Predictions of a model fitted to DFT for possibly hypothetical materials (not calculations).

Formula, Symmetry, Method, Predicted band gap with SOC [eV]
intermetallic AgCdTi, F-43m, ML-r²SCAN, 0.00